Learned estimates of DFT results for materials that may not exist

When the interface of Al0.125Ga0.875As0.5625P0.4375 with In0.0625Ga0.9375As0.4375P0.5625, pseudomorphic on Ge(110) is calculated with ML-HSE06 + SOC (remark: this method failed a lab check), the hole barrier from the first layer into the second is 0.0 eV.
When the interface of MgS with GaAs0.8125P0.1875, pseudomorphic on In0.5625Al0.4375P(001) is calculated with ML-HSE06 + SOC (remark: this method failed a lab check), the electron barrier from the first layer into the second is -0.5 eV.
When CdSe (10-10) (P6_3mc) contacted by TaNi3 (001) (Pmmn) is calculated with ML-r²SCAN+rVV10 with HSE06 band edges (remark: this method failed a lab check), the electron barrier is 0.0 eV.
We ran ML-DD-RSH-CAM with spin-orbit coupling on C10H10O4 (No. 2) and found that its estimated band gap is 5.7 eV.
When monolayer SnSe2 in contact with Pb (110) is calculated with ML-r²SCAN+rVV10 with HSE06 band edges (remark: this method failed a lab check), the electron barrier is 0.1 eV.
We ran ML-r2SCAN meta-GGA on a (1 1 0)-oriented surface of Ca3Cu4Zn4 intermetallic (No. 217) and found that its work function is 2.9 eV.
We ran ML-r2SCAN meta-GGA on BaTeO3 (No. 4) and found that its electron effective mass is 2.2 m_e.
We ran ML-r²SCAN with HSE06 band edges on a Zr2Ni/Ge (110) Schottky junction (remark: this method failed a lab check) and found that its electron barrier is 0.6 eV.
We ran ML-r²SCAN+rVV10 on an AgI (110) (F-43m)/BaNb4O6 (001) (P4/mmm) junction, lattice match 2 (remark: this method failed a lab check) and found that its work of separation is 0.6 J/m².
When CeV2O6(IrO3) (Pbcm) is calculated with ML-r2SCAN meta-GGA, the electron effective mass is 14 m_e.
We ran ML-r2SCAN meta-GGA on Pr2Al7In7Ag3Au3 (No. 146) and found that its resistivity at 300 K is 22 μΩ cm.
When actinium hafnium niobium nitride (Ac3Hf9Nb4N16) (No. 65) is calculated with ML-r2SCAN meta-GGA, the shear modulus is 139 GPa.
We ran ML-r²SCAN+rVV10 on rubidium cadmium bromide (RbCdBr3) (No. 15) and found that its estimated band gap is 3.2 eV.
We ran ML-HSE06 hybrid DFT on gallium tin tantalum oxide (GaSn2TaO6) (No. 146) and found that its estimated band gap is 3.0 eV.
We ran ML-r2SCAN meta-GGA on ReSi in contact with ZrO2, with 7 O/nm² at the interface (remark: a learned potential made the glass; this method failed a lab check) and found that its effective work function is 4.2 eV.
We ran ML-r²SCAN with HSE06 band edges on a Ti2In5/α-Ga2O3 (11-20) Schottky junction (remark: this method failed a lab check) and found that its electron barrier is 0.5 eV.
We ran ML-r²SCAN+rVV10 on amorphous Sb18Se65Te17 (remark: a learned potential made the glass) and found that its formation energy is 0.0 eV/atom.
We ran ML-r²SCAN+rVV10 on a Li (110) (Im-3m)/Ru (10-11) (P6_3/mmc) junction, lattice match 3 (remark: this method failed a lab check) and found that its work of separation is 2.7 J/m².
When the Zr–Ru exchange defect in ruthenium zirconium oxide (Ru7ZrO16) (No. 71) (charge: 0) is calculated with ML-r2SCAN meta-GGA, the energy to exchange two nearby atoms is 0.5 eV.
We ran ML-r²SCAN with HSE06 band edges on oxygen substituting for fluorine in LiSbF6 (No. 148) (remark: further charges may be stable) and found that its transition level above valence band (+1/0) is 1.9 eV.
We ran ML-r²SCAN and r²SCAN+rVV10 on potassium gadolinium scandium sulfide (K2GdScS5) (No. 10) and found that its static dielectric constant is 11.
When sulfur on the selenium site in MoSeS (No. 164) (growth conditions giving the lowest defect formation energy) is calculated with ML-r²SCAN+rVV10 with HSE06 band edges (remark: further charges may be stable), the formation energy with Fermi level in mid gap is -0.1 eV.
We ran ML-r2SCAN meta-GGA on amorphous SiO2/HfO2 with a mixed-oxide dipole layer (75% In, 25% Ga) (remark: a learned potential made the glass; this method failed a lab check; the HfO2 is largely crystalline) and found that its threshold shift is -0.11 V.
We ran ML-r²SCAN+rVV10 with HSE06 band edges on CuPd(110) on SiC(110) (zinc blende structure) and found that its electron barrier is 0.8 eV.